Values estimated by a neural network for real and hypothetical materials

formula & symmetry & system & method & result \\
\hline
cubic molybdenum (Mo) & P4$_{1}$32, cubic & Al at infinite dilution & ML-r²SCAN & E$_{sol}$ relative to the pure solute element -0.71 eV \\
Fd-3m Co3O4(100) on Pm-3m TlBr(100) & - & - & ML-r2SCAN+rVV10 with HSE06 band edges & valence band offset ΔE$_{v}$ (positive if lower in the substrate) -0.87 eV \\